Predictions of a model fitted to DFT for known or invented materials (not calculations).

formula & symmetry & system & functional & result \\
\hline
tetragonal NaAsN$_{2}$ & I-42d & 300 K & ML-r2SCAN & wavenumber below which vibrational modes carry 90% of the heat current 201 1/cm \\
cubic CuCo$_{2}$Ge & Fm-3m & - & ML-r2SCAN & lowest plasmon excitation energy 18.6 eV \\